Values estimated by a neural network for materials that may not exist (not simulated directly).

[ML-r²SCAN] SeSb2S4 (C2/m): r2SCAN electronic dielectric constant = 10.3
[ML-HSE] ZnBeCuF6 (C2/c): high-frequency relative permittivity = 2.22